Values estimated by a neural network for possibly hypothetical materials:

Calculations on Ta(111)/1L-GaSe with ML-r2SCAN+rVV10 yield a unrelaxed work of separation of 5.3 J/m².
Calculations on a strontium interstitial (Sr_i) in strontium aluminum fluoride (SrAlF5) (space group C2/c, #15) with ML-DD-RSH-CAM (remark: further charges may be stable) yield a transition level above valence band (+1/0) of 9.0 eV.
With ML-HSEsol, we obtain for NaBeIn4As5 (space group R3) a predicted band gap of 0.7 eV.
Calculations on amorphous Zr67Sr25La8 oxynitride with 5% N with ML-r²SCAN (remark: a learned potential made the glass) yield a static dielectric constant of 20.
With ML-r²SCAN, we obtain for YAlTeO6 (space group P-31c) an electronic permittivity of 3.5.
With ML-HSE, we obtain for NaLaPt2O6 (space group R32, #155) a predicted band gap of 2.4 eV.
Calculations on the interface of Al0.6875Ga0.3125As0.5P0.5 with In0.1875Ga0.8125As0.4375P0.5625, (110) orientation, at the in-plane lattice constant of Ge with ML-HSE06+SOC (remark: this method failed a lab check) yield a hole barrier from the first layer into the second of -0.3 eV.
Calculations on NaTl2GaF6 (space group Fm-3m, #225) with ML-r²SCAN yield a hole mass of 2.2 m_e.
With ML-r2SCAN+U+rVV10, we obtain for MgMo3F20 (space group P-1, #2) a formation energy of -2.7 eV/atom.
Calculations on Na3SnO4 (space group P-1, #2) with ML-evGW0 yield a predicted band gap of 5.2 eV.
Calculations on the interface of Ge0.0625Si0.9375 with In0.5Al0.3125Ga0.1875P, (001) orientation, at the in-plane lattice constant of GaAs with ML-HSE06+SOC (remark: this method failed a lab check) yield an electron barrier from the first layer into the second of 0.7 eV.
With ML-r²SCAN, we obtain for RbZn2Sb2 (space group I4/mmm, #139) a plasma frequency of 4.2 eV.